ML estimates for known or invented materials:

We ran ML-r2SCAN+rVV10 with HSE06 band edges on W(110)/NaCl(110) (rock salt structure) and found that its barrier height ΦBn is 2.1 eV.
When Dy_Cd in wurtz-stannite Cu2CdSiSe4 is calculated with ML-HSE06 (remark: further charges may be stable; 4f levels left out), the E(0/+) - E_VBM is 1.6 eV.
When orthorhombic La6Co2Cr [Amm2] is calculated with ML-r2SCAN+rVV10, the shear modulus is 12 GPa.
We ran ML-PBEsol on rhombohedral TaMo2N2 [R-3m] and found that its formation enthalpy is -0.7 eV per atom.
When Ba2CrTaO6 [P63/mmc] is calculated with ML-r2SCAN+U, the formation enthalpy is -3.2 eV per atom.
We ran ML-r2SCAN on GdHfGe [P-6m2] and found that its formation enthalpy is -0.6 eV per atom.
We ran ML-r2SCAN on Li3VB6C6 [P312] and found that its B0 is 148 GPa.
We ran ML-r2SCAN+rVV10 on amorphous In0.17Ge0.28Se0.55 (remark: a learned potential made the glass) and found that its Young's modulus of elasticity is 30 GPa.
We ran ML-HSE06+SOC on the In0.8125Al0.1875As0.5Sb0.5–In0.0625Ga0.9375P0.0625Sb0.9375 heterointerface (substrate: GaSb(001)) (remark: this method failed a lab check) and found that its valence band lineup (first layer measured from the second layer) is -0.2 eV.
We ran ML-HSE06+SOC on the InP–GaAs1−xSbx (x = 0.375) heterointerface (substrate: InP(110)) (remark: this method failed a lab check) and found that its conduction band lineup (second layer measured from the first layer) is 0.0 eV.
We ran ML-r2SCAN on the amorphous HfSiO4–NiRu interface (remark: a learned potential made the glass; this method failed a lab check) and found that its Φm,eff is 4.6 eV.
We ran ML-HSE06 on U21Ga28FeNi22P6 [Fmmm] and found that its predicted energy band gap is 0.0 eV.